Estimates for ideal, clean interfaces

VB2(10-12) on Pd(100) by estimated r2SCAN+rVV10 -> W_sep 4.52 J/m^2
P63/mmc CuS(0001) on Fm-3m NiSi2(111) by estimated r2SCAN+rVV10 -> W_sep 2.01 J/m^2
P-6m2 WN(0001) on Fm-3m K2Pt(111) by estimated r2SCAN+rVV10 (remark: this method failed a lab check: work of separation) -> W_sep 1.47 J/m^2
Pt2Si(112) on Sr2TiO4(110) by estimated r2SCAN+rVV10 (remark: this method failed a lab check: work of separation) -> W_sep 1.17 J/m^2
Cmcm NbB(001) on I-4 BPO4(100) by estimated r2SCAN+rVV10 (remark: this method failed a lab check: work of separation) -> W_sep 0.96 J/m^2
tetragonal GeO2(110) on AgAlSe2(101) by estimated r2SCAN+rVV10 -> W_sep 1.16 J/m^2
Cu2O(110) on ZrSe3(001) by estimated r2SCAN+rVV10 -> W_sep 0.8 J/m^2